Keep in mind that the ML-estimated band gap energy of Cs4CuLu2Cl12 is 3.23 electron volts.
% KY0.5Nd0.5Te2O6: ML-estimated band gap = 3.46 eV
So the ML-estimated band gap of Sm2MgS4 (Fd-3m, #227) is 3.13 eV.
Similarly, the ML-estimated band gap of GaP0.2Sb0.8 is 0.86 eV.
Right, the ML-estimated fundamental band gap of P-43m Cu3NbS3.72Se0.28 is 2.38 eV.
It is well established that the ML-estimated band gap of K4Cs3Te16 is 1.14 eV.
Caption: Cd0.05Mg0.95WO4 unit cell. ML-estimated band gap: 4.00 electron-volts.
NaSbP1.98As0.02S6 has an ML-estimated bandgap that is 2.37 eV.
In Hg0.75Zn0.25Te, ML-estimated band gap is 0.19 eV.
LaTb0.8Pr0.2S3 (Pnma) displays an ML-estimated band gap of 2.58 electronvolts.
The ML-estimated forbidden gap of K2TiAg2Te4 is roughly 1.39 electron-volts.